We used a machine-learned model to estimate what the named method would give for every value below; these are not calculations or measurements. Some random noise has been added.

In the ML-predicted HSE06 description of the vanadium-on-Si substitution and La occupying one Si site on neighbouring sites in Si2N2O (Cmc21), the neutral-state binding energy is 5.18 eV.
We report the ML-predicted HSE06 complex binding energy (sum of the two neutral formation energies minus that of the neutral pair) for hafnon, HfSiO4 with an interstitial Au atom sitting right next to one Zr atom in an interstitial position as 3.37 eV.
When a single F vacancy and As substituting for Ca in adjacent positions in the fluorite CaF2 lattice is treated with ML-predicted HSE06, the association energy (energy released on pairing, with all species neutral) is 0.43 eV.
Using ML-predicted HSE06, we find that the neutral-pair binding energy (positive when the pair is more stable than its separate neutral parts) for the nearest-neighbour configuration of a single Ca vacancy and the As-on-Ca substitution in CaF2 is 5.46 eV.
